Neural-network predictions for known or invented materials (not calculations):

MoNbTaC6 [P-6m2, No. 187] by ML-r²SCAN → E_f -0.2 eV/atom